Sc2NiTi2 in C2/m; ML-r²SCAN; interband ε2 (0.5 eV): 67
Ba$_2$Zn$_3$Al$_4$Sn in P$\bar{4}$m2, No. 115; ML-r²SCAN; interband ε2 (0.5 eV): 57
Al25Ni5Ag5Pt3Rh2 in R3; ML-r²SCAN; interband ε2 (0.5 eV): 75
Rh$_2$CoGa in Fm$\bar{3}$m, No. 225; ML-r²SCAN; interband ε2 (0.5 eV): 15.2
Y2RuPt3As4 in P-4m2; ML-r²SCAN; interband ε2 (0.5 eV): 44.6
ErIr3B in Pm-3m; ML-r²SCAN; interband ε2 (0.5 eV): 19.5
Ti$_2$BBi in P6$_3$/mmc, No. 194; ML-r²SCAN; interband ε2 (0.5 eV): 42.9
La$_2$AlIr$_4$Si$_3$ in P$\bar{4}$m2, No. 115; ML-r²SCAN; interband ε2 (0.5 eV): 51
Sr2RhZn2 in C2/m; ML-r²SCAN; interband ε2 (0.5 eV): 59
Mg$_2$Pt$_5$Cu in I4/mmm, No. 139; ML-r²SCAN; interband ε2 (0.5 eV): 59
Pt$_8$In$_2$As in P4/mmm, No. 123; ML-r²SCAN; interband ε2 (0.5 eV): 28.6
Mg$_6$Al$_9$Ag$_{10}$Os$_{12}$ in I4/mmm, No. 139; ML-r²SCAN; interband ε2 (0.5 eV): 51
Ag$_5$Rh$_2$Cu in I4/mcm, No. 140; ML-r²SCAN; interband ε2 (0.5 eV): 78
Pd$_2$PtSn$_4$ in R$\bar{3}$m, No. 166; ML-r²SCAN; interband ε2 (0.5 eV): 52
Ag$_2$BiO$_4$ in I4$_1$/a, No. 88; ML-r²SCAN; interband ε2 (0.5 eV): 12.8
Y$_6$Te$_3$GeS$_2$ in C2/m, No. 12; ML-r²SCAN; interband ε2 (0.5 eV): 25.5
Ba$_2$Au$_3$Al in Cm, No. 8; ML-r²SCAN; interband ε2 (0.5 eV): 58
SrInSn in Cmme, No. 67; ML-r²SCAN; interband ε2 (0.5 eV): 29.6
ZrOsSi in Pmm2, No. 25; ML-r²SCAN; interband ε2 (0.5 eV): 30.3
Ca$_2$Pd$_2$Ga in C2/c, No. 15; ML-r²SCAN; interband ε2 (0.5 eV): 66
HfZrBiS in P$\bar{6}$m2, No. 187; ML-r²SCAN; interband ε2 (0.5 eV): 39.3
Sc4MgRh5 in P4/mmm; ML-r²SCAN; interband ε2 (0.5 eV): 77
Tm$_2$CdSi$_3$MoPd$_2$ in I$\bar{4}$, No. 82; ML-r²SCAN; interband ε2 (0.5 eV): 32.5
In$_2$Zn$_6$Au$_3$ in P$\bar{6}$2m, No. 189; ML-r²SCAN; interband ε2 (0.5 eV): 136
MgIr4Zn2Ge in P2/m; ML-r²SCAN; interband ε2 (0.5 eV): 29.6
Ca$_2$Se$_2$Mg in Immm, No. 71; ML-r²SCAN; interband ε2 (0.5 eV): 4.6
Sr$_3$Cu$_7$Al$_2$ in R$\bar{3}$m, No. 166; ML-r²SCAN; interband ε2 (0.5 eV): 102
Ge$_3$PdGa$_4$ in R3, No. 146; ML-r²SCAN; interband ε2 (0.5 eV): 59
Sc$_2$ZnGa$_8$ in P4/mmm, No. 123; ML-r²SCAN; interband ε2 (0.5 eV): 113
ScHfZn2 in P3m1; ML-r²SCAN; interband ε2 (0.5 eV): 37.0
Sc$_2$NiSn$_2$ in P6$_3$/mmc, No. 194; ML-r²SCAN; interband ε2 (0.5 eV): 41.3
Sr2Ir3InSn4 in P-4m2; ML-r²SCAN; interband ε2 (0.5 eV): 68